Estimates, from a fitted model

The accepted ML-estimated bandgap of Si0.2S0.2Pb0.8Se0.8 is 1.06 electronvolts.
Hi all, just a reminder that the ML-estimated band gap of AgTa0.22Nb0.78O3 is 2.8 eV.